Calculated results with some random noise added

According to approximate HSE06 hybrid DFT, the Ba_Hf–C_O pair in baddeleyite-type HfO₂ has a binding energy Eb for (Ba_Hf-C_O)⁴⁻ formed from Ba_Hf²⁻ + C_O²⁻ (positive if bound) of -1.78 eV.